* β-Al0.75In0.5Ga0.75O3/β-Al1.25In0.25Ga0.5O3 heterojunction, pseudomorphic on β-Al0.5Ga1.5O3(001): an ML model of a dielectric-dependent hybrid+SOC (remark: this method failed a lab check) valence-band edge of β-Al0.75In0.5Ga0.75O3 above that of β-Al1.25In0.25Ga0.5O3 0.38 eV
* La0.5Y0.5Al0.5Sc0.5O3/YLuO3 heterojunction, pseudomorphic on PbSnO3(001): an ML model of a dielectric-dependent hybrid+SOC (remark: this method failed a lab check) valence-band edge of La0.5Y0.5Al0.5Sc0.5O3 above that of YLuO3 -0.40 eV
* β-Al0.25In0.5Ga1.25O3/β-Al0.25Ga1.75O3 on β-Al1.25In0.25Ga0.5O3(001): an ML model of a dielectric-dependent hybrid+SOC (remark: this method failed a lab check) valence-band edge of β-Al0.25In0.5Ga1.25O3 above that of β-Al0.25Ga1.75O3 0.23 eV
* β-Al1.25In0.25Ga0.5O3/β-AlLuO3 on β-In0.25Ga1.75O3(001): an ML model of a dielectric-dependent hybrid+SOC (remark: this method failed a lab check) valence-band edge of β-Al1.25In0.25Ga0.5O3 above that of β-AlLuO3 -0.33 eV
* LaAlxLu1−xO3 (x = 0.5)/BaSnO3 heterojunction, pseudomorphic on SrZrO3(001): an ML model of a dielectric-dependent hybrid+SOC (remark: this method failed a lab check) valence-band edge of LaAl0.5Lu0.5O3 above that of BaSnO3 0.78 eV
* SrZrxTi1−xO3 (x = 0.5)/LaScxIn1−xO3 (x = 0.75) heterojunction, pseudomorphic on KTaO3(001): an ML model of a dielectric-dependent hybrid+SOC (remark: this method failed a lab check) valence-band edge of SrZr0.5Ti0.5O3 above that of LaSc0.75In0.25O3 -0.20 eV
* LaAlxLu1−xO3 (x = 0.5)/PbSnO3 heterojunction, pseudomorphic on SrTiO3(001): an ML model of a dielectric-dependent hybrid+SOC (remark: this method failed a lab check) valence-band edge of LaAl0.5Lu0.5O3 above that of PbSnO3 -0.35 eV
* KxAg1−xNbO3 (x = 0.5)/LaAlxSc1−xO3 (x = 0.5) heterojunction, pseudomorphic on PbSnO3(001): an ML model of a dielectric-dependent hybrid+SOC (remark: this method failed a lab check) valence-band edge of K0.5Ag0.5NbO3 above that of LaAl0.5Sc0.5O3 0.49 eV
* β-(AlxGa1−x)2O3 (x = 0.375)/β-Al1.25In0.25Ga0.5O3 heterojunction, pseudomorphic on β-Al0.75In0.25GaO3(−201): an ML model of a dielectric-dependent hybrid+SOC (remark: this method failed a lab check) valence-band edge of β-Al0.75Ga1.25O3 above that of β-Al1.25In0.25Ga0.5O3 0.01 eV
* β-(AlxGa1−x)2O3 (x = 0.125)/β-Al1.25In0.25Ga0.5O3 heterojunction, pseudomorphic on β-Al0.5In0.5GaO3(010): an ML model of a dielectric-dependent hybrid+SOC (remark: this method failed a lab check) valence-band edge of β-Al0.25Ga1.75O3 above that of β-Al1.25In0.25Ga0.5O3 0.20 eV
* β-(InxGa1−x)2O3 (x = 0.125)/β-Al1.25In0.5Ga0.25O3 heterojunction, pseudomorphic on β-Ga2O3(001): an ML model of a dielectric-dependent hybrid+SOC (remark: this method failed a lab check) valence-band edge of β-In0.25Ga1.75O3 above that of β-Al1.25In0.5Ga0.25O3 0.13 eV
* Ba0.5Sr0.5Hf0.25Sn0.75O3/KNbO3 on BaSn0.25Ti0.75O3(001): an ML model of a dielectric-dependent hybrid+SOC (remark: this method failed a lab check) valence-band edge of Ba0.5Sr0.5Hf0.25Sn0.75O3 above that of KNbO3 -0.63 eV
* β-(AlxIn1−x)2O3 (x = 0.75)/β-(AlxGa1−x)2O3 (x = 0.375) heterojunction, pseudomorphic on β-Al0.75Ga1.25O3(010): an ML model of a dielectric-dependent hybrid+SOC (remark: this method failed a lab check) valence-band edge of β-Al1.5In0.5O3 above that of β-Al0.75Ga1.25O3 -0.24 eV
* β-Al1.25In0.25Ga0.5O3/β-AlxIn1−xGaO3 (x = 0.75) heterojunction, pseudomorphic on β-Ga2O3(010): an ML model of a dielectric-dependent hybrid+SOC (remark: this method failed a lab check) valence-band edge of β-Al1.25In0.25Ga0.5O3 above that of β-Al0.75In0.25GaO3 -0.16 eV
* β-(AlxIn1−x)2O3 (x = 0.75)/β-(AlxGa1−x)2O3 (x = 0.625) heterojunction, pseudomorphic on β-Al0.25In0.5Ga1.25O3(010): an ML model of a dielectric-dependent hybrid+SOC (remark: this method failed a lab check) valence-band edge of β-Al1.5In0.5O3 above that of β-Al1.25Ga0.75O3 -0.19 eV
* KTaxNb1−xO3 (x = 0.5)/CaSnxGe1−xO3 (x = 0.5) heterojunction, pseudomorphic on KNb0.5Sb0.5O3(001): an ML model of a dielectric-dependent hybrid+SOC (remark: this method failed a lab check) valence-band edge of KTa0.5Nb0.5O3 above that of CaSn0.5Ge0.5O3 0.45 eV